Estimates from a network trained on simulations for real and hypothetical materials:

CuTh2 (space group I4/mcm, tetragonal)
functional: ML-r2SCAN meta-GGA
hydrostatic bulk modulus: 79 GPa